# ML estimates for real and hypothetical materials (not first-principles results)

C22H26N4Pd4 [P-1] | ML-r²SCAN+rVV10 | predicted dE_g^dir/d ln V 0.79 eV